formula & functional & interfacial energy [J/m²] \\
\hline
TaNi2Ga on InP(110) & ML-r²SCAN & 0.70 \\
MgGa$_{2}$ in contact with CdS (10-10) & ML-r²SCAN & -0.26 \\
Ru on GaP(110) & ML-r²SCAN & 1.08 \\
ErH2 on Ge(111) & ML-r²SCAN & 0.36 \\
Ca in contact with AlGaN$_{2}$ (000-1) & ML-r²SCAN & -0.05 \\
Mo$_{3}$Ge in contact with O-terminated diamond (111) & ML-r²SCAN & -3.32 \\
HfMo$_{2}$ in contact with InAlP$_{2}$ (001) & ML-r²SCAN & 0.01 \\
Sb in contact with AlN (10-10) & ML-r²SCAN & 2.05 \\
MgPd on 6H-SiC(000-1) & ML-r²SCAN & 1.80 \\
Mg on In2AsP(001) & ML-r²SCAN & -0.44 \\
Pt$_{3}$In in contact with SiGe (110) & ML-r²SCAN & -0.95 \\
AgZn in contact with AlP (001) & ML-r²SCAN & 0.91 \\
CoGa on AlGaN2(0001) & ML-r²SCAN & 1.42 \\
Zr$_{2}$Rh in contact with 3C-SiC (001) & ML-r²SCAN & 1.15 \\
Cu in contact with In$_{2}$AsP (001) & ML-r²SCAN & 0.93 \\
YPd$_{3}$ in contact with AlN (0001) & ML-r²SCAN & 1.69 \\
RuGa in contact with ZnTe (001) & ML-r²SCAN & 0.87 \\
Nb on H-terminated diamond(001) & ML-r²SCAN & 2.54 \\
Co$_{2}$Si in contact with Si (001), with Au segregation & ML-r²SCAN & 0.72 \\
Ti$_{3}$Ga in contact with AlSb (001) & ML-r²SCAN & 0.68 \\
PtSi in contact with AlP (001) & ML-r²SCAN & 0.74 \\
YCu$_{2}$ in contact with Ga$_{2}$AsSb (001) & ML-r²SCAN & -0.83 \\
NbZn$_{3}$ in contact with O-terminated diamond (001) & ML-r²SCAN & -2.37 \\
BeCu in contact with 3C-SiC (001) & ML-r²SCAN & 1.95 \\
La$_{3}$Sn$_{7}$ in contact with CdZnTe$_{2}$ (001) & ML-r²SCAN & -0.44 \\
ScNi in contact with Si (110), with Ba segregation & ML-r²SCAN & -0.31 \\
Ba in contact with ZnS (001) & ML-r²SCAN & -4.17 \\
TaN in contact with CdTe (110) & ML-r²SCAN & -0.28 \\
ScNiGa2 on α-Ga2O3(0001) & ML-r²SCAN & -1.81 \\
VPt in contact with CdSe (0001) & ML-r²SCAN & 0.94 \\
Mo$_{3}$Ge in contact with AlSb (001) & ML-r²SCAN & 1.42 \\
Pd$_{2}$Ge in contact with 4H-SiC (0001) & ML-r²SCAN & 1.59 \\